amorphous Ga18Ge36S32Te14 / ML-r2SCAN+rVV10 (remark: a learned potential made the glass) / density ρ 4.4 g/cm3
amorphous ZnO-TeO2 (47 mol% TeO2, balance ZnO) / ML-r2SCAN+rVV10 (remark: a learned potential made the glass) / density ρ 5.5 g/cm3
amorphous Ge28S23Te49 / ML-r2SCAN+rVV10 (remark: a learned potential made the glass) / density ρ 4.7 g/cm3
amorphous Si64Ba27Al9 oxide / ML-r2SCAN+rVV10 (remark: a learned potential made the glass) / density ρ 3.4 g/cm3
amorphous Ti72Co28 oxide / ML-r2SCAN+rVV10 (remark: a learned potential made the glass) / density ρ 4.3 g/cm3
amorphous Bi2O3-P2O5 (40 mol% P2O5, balance Bi2O3) / ML-r2SCAN+rVV10 (remark: a learned potential made the glass) / density ρ 6.6 g/cm3
amorphous Si40B31Al29 oxide / ML-r2SCAN+rVV10 (remark: a learned potential made the glass) / density ρ 2.3 g/cm3
amorphous C77La23 oxide / ML-r2SCAN+rVV10 (remark: a learned potential made the glass) / density ρ 4.0 g/cm3
amorphous HfO2-Ta2O5-Lu2O3 (25.2 mol% Ta2O5 and 18.7 mol% Lu2O3, balance HfO2) / ML-r2SCAN+rVV10 (remark: a learned potential made the glass) / density ρ 8.9 g/cm3
amorphous Co64Mg20Si10Zn6 oxide / ML-r2SCAN+rVV10 (remark: a learned potential made the glass) / density ρ 4.6 g/cm3
amorphous Co25Fe66Lu9 / ML-r2SCAN meta-GGA (remark: a learned potential made the glass) / density ρ 8.6 g/cm3
amorphous Si0.97Al0.03OxNy (N/(N+O) = 0.76) / ML-r2SCAN+rVV10 (remark: a learned potential made the glass) / density ρ 2.9 g/cm3
amorphous Ga2O3/WO3-doped ZnO (13.6 mol% Ga2O3 and 9.1 mol% WO3) / ML-r2SCAN+rVV10 (remark: a learned potential made the glass) / density ρ 5.7 g/cm3
amorphous B23Fe44P33 / ML-r2SCAN meta-GGA (remark: a learned potential made the glass) / density ρ 5.8 g/cm3
amorphous Al75Si11Hf9Ca5 oxide / ML-r2SCAN+rVV10 (remark: a learned potential made the glass) / density ρ 3.8 g/cm3
amorphous Si0.96B0.04O1.98 / ML-r2SCAN+rVV10 (remark: a learned potential made the glass) / density ρ 2.2 g/cm3
amorphous Hf0.73Mg0.27OxNy (N/(N+O) = 0.47) / ML-r2SCAN+rVV10 (remark: a learned potential made the glass) / density ρ 8.6 g/cm3
amorphous TiO2-CaO (36 mol% CaO, balance TiO2) / ML-r2SCAN+rVV10 (remark: a learned potential made the glass) / density ρ 3.6 g/cm3
amorphous Zr60Ba40 oxynitride with 19% N / ML-r2SCAN+rVV10 (remark: a learned potential made the glass) / density ρ 5.3 g/cm3
amorphous As27Ge29Se44 / ML-r2SCAN+rVV10 (remark: a learned potential made the glass) / density ρ 4.5 g/cm3
amorphous Si0.72Sr0.15Ca0.13OxNy (N/(N+O) = 0.25) / ML-r2SCAN+rVV10 (remark: a learned potential made the glass) / density ρ 3.0 g/cm3
amorphous HfO2-Al2O3-SiO2 (25.8 mol% Al2O3 and 10.1 mol% SiO2, balance HfO2) / ML-r2SCAN+rVV10 (remark: a learned potential made the glass) / density ρ 6.8 g/cm3
amorphous La55Al26Hf19 oxide / ML-r2SCAN+rVV10 (remark: a learned potential made the glass) / density ρ 6.2 g/cm3
amorphous Ta80Nb20 oxide / ML-r2SCAN+rVV10 (remark: a learned potential made the glass) / density ρ 6.8 g/cm3
amorphous SiO2-B2O3-Y2O3 (25 mol% B2O3 and 17.9 mol% Y2O3, balance SiO2) / ML-r2SCAN+rVV10 (remark: a learned potential made the glass) / density ρ 3.1 g/cm3
amorphous Si73Al22La5 oxynitride with 14% N / ML-r2SCAN+rVV10 (remark: a learned potential made the glass) / density ρ 2.8 g/cm3
amorphous Nb88S6Sn6 / ML-r2SCAN+rVV10 (remark: a learned potential made the glass) / density ρ 8.1 g/cm3
amorphous B30Ta27Zr43 / ML-r2SCAN meta-GGA (remark: a learned potential made the glass) / density ρ 9.1 g/cm3
amorphous SnO2-Al2O3-ZnO (19.8 mol% Al2O3 and 9.6 mol% ZnO, balance SnO2) / ML-r2SCAN+rVV10 (remark: a learned potential made the glass) / density ρ 5.7 g/cm3
amorphous La58Al23Ti19 oxide / ML-r2SCAN+rVV10 (remark: a learned potential made the glass) / density ρ 5.3 g/cm3
amorphous B24Co67Sr9 / ML-r2SCAN meta-GGA (remark: a learned potential made the glass) / density ρ 7.0 g/cm3
amorphous Ge39Se44Te17 / ML-r2SCAN+rVV10 (remark: a learned potential made the glass) / density ρ 4.7 g/cm3